# ML estimates (not simulated directly)

Ce4Cu7IrO12 in P-1 | ML-r²SCAN | predicted band gap 0.13 eV
AlSc₁₄Ca in P4/m, #83 | ML-r²SCAN | predicted band gap 0.00 eV